- As-doped Mo at 600 K: ML-r²SCAN ΔG_seg (bulk → GB) -1.23 eV